# Predictions of a model fitted to DFT for known or invented materials (not first-principles results)

InAlP (In fraction 0.1875)–gallium arsenide heterointerface on GaP(001) by ML-HSE06+SOC (remark: this method failed a lab check) -> valence-band edge of In0.1875Al0.8125P above that of GaAs -1.08 eV
Al0.1875Ga0.8125As/In0.4375Ga0.5625P on In0.25Al0.75P(110) by ML-HSE06+SOC (remark: this method failed a lab check) -> valence-band edge of Al0.1875Ga0.8125As above that of In0.4375Ga0.5625P 0.40 eV